ML-r²SCAN+rVV10 gives amorphous Ni54Ti46 oxide (remark: a learned potential made the glass) a formation energy per atom of -2.6 eV/atom.
ML-r²SCAN+rVV10 predicts that amorphous Zr15S70Te15 (remark: a learned potential made the glass) has a formation energy per atom of -0.4 eV/atom.
ML-r²SCAN+rVV10 gives amorphous Ba48Si45Zr7 oxynitride with 15% N (remark: a learned potential made the glass) a formation energy per atom of -2.9 eV/atom.
ML-r²SCAN+rVV10 predicts that amorphous Hf76Ni21Zr3 oxynitride with 29% N (remark: a learned potential made the glass) has a formation energy per atom of -2.8 eV/atom.
ML-r²SCAN+rVV10 predicts that amorphous Na12Se88 (remark: a learned potential made the glass) has a formation energy per atom of 0.0 eV/atom.
ML-r²SCAN+rVV10 gives Al$_{0.56}$Lu$_{0.2}$Hf$_{0.17}$La$_{0.07}$O$_{1.585}$ glass (remark: a learned potential made the glass) a formation energy per atom of -3.5 eV/atom.
ML-r2SCAN predicts that glassy W$_{0.59}$Ta$_{0.28}$B$_{0.13}$ (remark: a learned potential made the glass) has a formation energy per atom of 0.2 eV/atom.
ML-r²SCAN+rVV10 predicts that Al$_{0.58}$Hf$_{0.19}$Si$_{0.15}$Zn$_{0.08}$O$_{1.63}$ glass (remark: a learned potential made the glass) has a formation energy per atom of -3.2 eV/atom.
ML-r²SCAN+rVV10 gives Si$_{0.9}$Y$_{0.08}$B$_{0.02}$O$_{1.95}$ glass (remark: a learned potential made the glass) a formation energy per atom of -3.0 eV/atom.
ML-r2SCAN gives glassy Ti$_{0.76}$Ta$_{0.17}$B$_{0.07}$ (remark: a learned potential made the glass) a formation energy per atom of 0.1 eV/atom.
ML-r²SCAN+rVV10 gives Ti$_{0.52}$N$_{0.48}$ glass (ρ = 1.919 g/cm³) (remark: a learned potential made the glass) a formation energy per atom of -1.6 eV/atom.
ML-r²SCAN+rVV10 gives a-B0.4Zn0.4Ti0.2Ox (remark: a learned potential made the glass) a formation energy per atom of -2.4 eV/atom.
ML-r²SCAN+rVV10 gives HfAlO$_{x}$N$_{y}$ glass (Hf:Al = 89:11, O:N = 85:15) (remark: a learned potential made the glass) a formation energy per atom of -3.4 eV/atom.
ML-r²SCAN+rVV10 predicts that amorphous Ge39In23Te38 (remark: a learned potential made the glass) has a formation energy per atom of 0.0 eV/atom.
ML-r2SCAN gives glassy Zr$_{0.55}$Ir$_{0.35}$Ca$_{0.1}$ (remark: a learned potential made the glass) a formation energy per atom of -0.6 eV/atom.
ML-r²SCAN+rVV10 gives Ga$_{0.23}$Si$_{0.23}$Se$_{0.54}$ glass (remark: a learned potential made the glass) a formation energy per atom of -0.4 eV/atom.
ML-r²SCAN+rVV10 predicts that P$_{0.75}$Si$_{0.25}$O$_{2.375}$ glass (remark: a learned potential made the glass) has a formation energy per atom of -2.4 eV/atom.
ML-r²SCAN+rVV10 gives amorphous Ag14Ge76Si10 (remark: a learned potential made the glass) a formation energy per atom of 0.2 eV/atom.
ML-r2SCAN gives glassy Fe$_{0.35}$W$_{0.27}$Ti$_{0.18}$P$_{0.2}$ (remark: a learned potential made the glass) a formation energy per atom of -0.2 eV/atom.
ML-r²SCAN+rVV10 gives amorphous Cu97Ta3 oxide (remark: a learned potential made the glass) a formation energy per atom of -1.1 eV/atom.
ML-r²SCAN+rVV10 predicts that amorphous Si53La37Al10 oxide (remark: a learned potential made the glass) has a formation energy per atom of -3.3 eV/atom.
ML-r²SCAN+rVV10 predicts that Nb$_{0.88}$W$_{0.12}$O$_{2.56}$ glass (remark: a learned potential made the glass) has a formation energy per atom of -2.7 eV/atom.
ML-r²SCAN+rVV10 predicts that Al$_{0.85}$Sr$_{0.15}$O$_{1.425}$ glass (remark: a learned potential made the glass) has a formation energy per atom of -3.3 eV/atom.
ML-r²SCAN+rVV10 gives Ti$_{0.64}$Nb$_{0.12}$H$_{0.24}$ glass (ρ = 1.937 g/cm³) (remark: a learned potential made the glass) a formation energy per atom of -0.1 eV/atom.
ML-r²SCAN+rVV10 gives Si$_{0.65}$N$_{0.26}$O$_{0.09}$ glass (ρ = 3.221 g/cm³) (remark: a learned potential made the glass) a formation energy per atom of -0.5 eV/atom.
ML-r²SCAN+rVV10 gives amorphous As10Sb8Te61Se21 (remark: a learned potential made the glass) a formation energy per atom of 0.1 eV/atom.
ML-r²SCAN+rVV10 gives amorphous Mg63Zr22Ta15 oxide (remark: a learned potential made the glass) a formation energy per atom of -3.1 eV/atom.
ML-r²SCAN+rVV10 gives Nb$_{0.68}$Ta$_{0.18}$Zr$_{0.14}$O$_{2.43}$ glass (remark: a learned potential made the glass) a formation energy per atom of -3.0 eV/atom.
ML-r²SCAN+rVV10 predicts that Ge$_{0.14}$Si$_{0.2}$Se$_{0.35}$S$_{0.31}$ glass (remark: a learned potential made the glass) has a formation energy per atom of -0.4 eV/atom.
ML-r²SCAN+rVV10 gives B$_{0.55}$Ca$_{0.23}$Si$_{0.22}$O$_{1.495}$ glass (remark: a learned potential made the glass) a formation energy per atom of -2.8 eV/atom.
ML-r²SCAN+rVV10 predicts that SiTiO$_{x}$N$_{y}$ glass (Si:Ti = 63:37, O:N = 81:19) (remark: a learned potential made the glass) has a formation energy per atom of -2.7 eV/atom.
ML-r²SCAN+rVV10 gives W$_{0.52}$Ba$_{0.27}$Zn$_{0.21}$O$_{2.04}$ glass (remark: a learned potential made the glass) a formation energy per atom of -2.5 eV/atom.